Estimated by a model fitted to DFT

{"compound": "monoclinic HfO2", "space_group": "P21/c", "system": "nearest-neighbour configuration of interstitial C and Lu occupying one Hf site", "method": "estimated HSE06", "remark": "shallow levels aren't counted", "0/-1 ionization level above the VBM [eV]": 3.35}
{"compound": "wurtzite BeO", "space_group": "P63mc", "system": "B_Be-Si_Be pair", "method": "ML-predicted HSE06", "remark": "shallow levels aren't counted", "-4/-5 charge-state transition energy above the VBM [eV]": 9.41}